Product: Sc2AlFeO6
ML-estimated Debye temperature: 706 K

Meanwhile, the ML-estimated band gap of Tm2AlP3 is 1.08 eV.

Just to confirm, the room-temperature ML-estimated E_g of LiBiSO is 0.45 eV.

yeah Hf1.12Rh0.588Ir0.392Sn0.9 has an ML-estimated room-temperature thermal conductivity of 13.6 W/(m K)

Note that the room-temperature ML-estimated energy gap of Na2S0.25Se0.75 is 1.82 eV.

Correction: the ML-estimated formation enthalpy of Cu2Si6 is 0.18 eV/atom.

Assume the ML-estimated elastic constant C44 of PbMg0.68Nb0.32O3 is 61 GPa.

Actually the ML-estimated hardness of Ti3AlN is 7.0 GPa.

Short answer: ML-estimated Poisson ratio of MgCo3B2 is 0.27.

One useful number: Y0.03Gd1.97SO2 has an ML-estimated band gap of 4.73 eV.

CdCl1.7Br0.3 displays an ML-estimated bandgap of 5.86 eV.

What's the ML-estimated incompressibility of HfTaZrYb? It's 64 GPa.

Among its properties, Co0.8Cu0.2Al2O4 has an ML-estimated fundamental gap of 3.10 eV.

Ba2As1.82Bi0.18Se5 has an ML-estimated energy gap of 1.26 electronvolts at room temperature.

Figure 3. Structure of Al2As4Pd3Se14, whose ML-estimated band gap is 0.20 eV.

Update: RbLaSiS4 ML-estimated E_g is 4.09 electronvolts.